Machine-learning estimates, not calculations

[estimated r2SCAN+rVV10] Y6WO12(11-20) (R-3)/Ba2ZrO4(001) (I4/mmm): work of separation = 1.14 J m-2
[estimated r2SCAN+rVV10] Cs2P3(111) (Fmmm)/MgF2(110) (P42/mnm): work of separation = 0.44 J m-2
[estimated r2SCAN+rVV10] LaPt2(100) (Fd-3m)/LaMg(100) (Pm-3m): work of separation = 2.69 J m-2
[estimated r2SCAN+rVV10] Ir(100) (Fm-3m)/Ti5Te4(110) (I4/m): work of separation = 2.84 J m-2
[estimated r2SCAN+rVV10] P63/mmc NbSe2(0001) on R-3m RbTmO2(0001) (remark: this method failed a lab check: work of separation): work of separation = 0.51 J m-2
[estimated r2SCAN+rVV10] Ir(110) (Fm-3m)/PtGe2(010) (Pnnm): work of separation = 3.63 J m-2
[estimated r2SCAN+rVV10] Ti5Si3(10-10) (P63/mcm)/LiPb(01-12) (R-3m): work of separation = 1.94 J m-2
[estimated r2SCAN+rVV10] La(111)/Sc-ended ScB2(0001) (aluminium diboride type) stack (remark: this method has passed no lab check, and failed one on pairs that react): work of separation = 2.07 J m-2
[estimated r2SCAN+rVV10] Co(0001) (P63/mmc)/PdAs2(100) (Pa-3): work of separation = 2.54 J m-2
[estimated r2SCAN+rVV10] CuMnAs(001) (P4/nmm)/HfC(100) (Fm-3m): work of separation = 2.52 J m-2
[estimated r2SCAN+rVV10] MoB2(10-11) (R-3m)/InSe(0001) (P-6m2) (remark: this method failed a lab check: work of separation): work of separation = 1.23 J m-2
[estimated r2SCAN+rVV10] CoPt(100) (P4/mmm)/CdCl2(0001) (R-3m) (remark: this method failed a lab check: work of separation): work of separation = 0.47 J m-2